Machine-learning estimates

When NaAgZn4Sc2O8 (space group C2/c) is calculated with ML-r2SCAN meta-GGA, the electronic permittivity by r2SCAN is 4.33.
We ran ML-r2SCAN meta-GGA on LaInO3 (space group Pnma) and found that its electronic permittivity is 4.51.
When Rh2Ge3O9 (space group C2/c) is calculated with ML-HSE06 hybrid DFT, the electronic permittivity is 5.10.
We ran ML-HSE06 hybrid DFT on GdOSe (space group C2) and found that its electronic permittivity is 6.51.
We ran ML-HSE06 hybrid DFT on La3CuGeS7 (space group P63) and found that its electronic permittivity is 6.37.
We ran ML-r2SCAN meta-GGA on BaNp2Cu4SnTe8 (space group C2/m) and found that its electronic permittivity is 13.4.
When FrCs2AsS3 (space group P-1) is calculated with ML-r2SCAN meta-GGA, the electronic permittivity by r2SCAN is 3.54.
We ran ML-HSE06, on the structure from r2SCAN+U on NiTiGeO5 (space group Pnma) and found that its electronic permittivity is 4.04.
We ran ML-r2SCAN meta-GGA on CsTlGe2Te3 (space group P213) and found that its electronic permittivity by r2SCAN is 9.6.
When CaGd4Bi4O13 (space group C2/m) is calculated with ML-r2SCAN meta-GGA, the electronic permittivity is 4.85.
We ran ML-HSE06 hybrid DFT on FrCs3P4O12 (space group Cm) and found that its electronic permittivity is 2.30.
When CaPr2Te4 (space group P42/nmc) is calculated with ML-r2SCAN and r2SCAN+rVV10, the electronic permittivity is 8.4.
We ran ML-HSE06 hybrid DFT on Li2GdZn6AgO9 (space group P-3) and found that its electronic permittivity is 3.88.
We ran ML-HSE06 hybrid DFT on Ag3PO4 (space group C2/c) and found that its electronic permittivity is 3.82.
When BiAlS3 (space group Cmc21) is calculated with ML-r2SCAN and r2SCAN+rVV10, the electronic permittivity is 6.96.
We ran ML-HSEsol on V2O5 (space group P4122) and found that its electronic permittivity is 4.75.
When CdBeSe2 (space group Pna21) is calculated with ML-r2SCAN meta-GGA, the electronic permittivity is 6.06.
We ran ML-HSE06 hybrid DFT on GdYGe2O7 (space group P2/m) and found that its electronic permittivity is 3.30.
When Ba2LuScAl2O8 (space group P21) is calculated with ML-HSE06 hybrid DFT, the electronic permittivity is 3.39.
We ran ML-r2SCAN meta-GGA on LuScN2 (space group R-3m) and found that its electronic permittivity by r2SCAN is 10.1.
When Zn9TeS7O33 (space group F-43m) is calculated with ML-r2SCAN meta-GGA, the electronic permittivity is 3.02.
We ran ML-r2SCAN0 on MgTaNbO6 (space group P-421m) and found that its electronic permittivity is 4.28.
We ran ML-HSE06 hybrid DFT on ZnAlAsS (space group R3m) and found that its electronic permittivity is 6.60.
When LaSbS3 (space group P21/m) is calculated with ML-r2SCAN meta-GGA, the electronic permittivity is 9.7.